Calculated results with some random noise added

Crystal & System & Functional & Remark & Result \\
\hline
hexagonal GaN & Be_Ga-Fe_Ga pair & approximate HSE06 & - & binding energy (positive if they attract) (between neutral defects) 0.03 eV \\
ferroelectric orthorhombic HfO2 & nearest-neighbor pair of substitutional lanthanum on the hafnium sublattice and lanthanum replacing a hafnium atom & approximate HSE06 & - & charge-neutral pair binding energy 0.14 eV \\
4H-SiC & Cl substituting for C and the C_Si substitutional defect side by side & approximate HSE06 & C_Si–Cl_C can rearrange into a lower defect & binding energy for all-neutral constituents 2.4 eV \\
Hf0.5Zr0.5O2 in hafnia's polar orthorhombic form, with Hf and Zr in alternate (001) planes & nearest-neighbour configuration of a single Ti atom replacing Hf and Al at a site normally held by Zr & approximate HSE06 & - & fixed-charge binding energy for Al_Zr(-1) + Ti_Hf(0) → Al_Zr–Ti_Hf(-1) 0.41 eV \\